Neither calculated nor measured, every value below is a machine-learned model's estimate of what the named method would find. Some random noise has been added.

Here the total neutral-cluster binding energy for the Te3AsV complex in germanium is given by estimated HSE06 as 8.4 eV.
At the estimated HSE06 level, the interstitial trapping energy for interstitial Cl trapped by a cluster of three Bi substituted next to a vacancy in Ge (Fd-3m) (remark: all defects neutral) is 2.1 eV.
For a system consisting of W at an interstitial site next to the Li_i defect in SiGe, ordered as zinc blende (the real alloy is random), the estimated HSE06 neutral-pair binding energy is 0.3 eV.
As for SiGe, ordered as zinc blende (the real alloy is random) with substitutional Au on the Si site sitting right next to an interstitial Al atom, the pairing energy (isolated neutral defects minus neutral pair, positive if bound) with estimated HSE06 comes out at about 2.63 eV.
The binding energy (separated minus paired, all defects neutral) for substitutional Re on the Ge site and substitutional In on the Ge site side by side in SiGe, ordered as zinc blende (the real alloy is random), according to estimated HSE06, is 0.1 eV.
Estimated HSE06 pair stabilization energy (energy saved by combining two neutral defects into a neutral complex) for Na occupying one Ge site with C on the Ge sublattice as its nearest neighbour in SiGe, ordered as zinc blende (the real alloy is random): about 0.59 eV.
In estimated HSE06, the pair binding energy (energy of the isolated neutral defects minus that of the neutral pair) associated with the Pt_Si substitutional defect directly beside an interstitial S atom in silicon is about 1.04 eV.
Method: estimated HSE06; property: pair dissociation energy (energy needed to split the neutral pair into isolated neutral defects); structure: one F atom in place of a host Si atom and the Nb_i defect side by side in SiGe, ordered as zinc blende (the real alloy is random); value: 2.11 eV.
For reference, the estimated HSE06 neutral-state binding energy for a single S atom replacing Si and a substitutional Mo atom side by side in silicon is 2.3 eV.
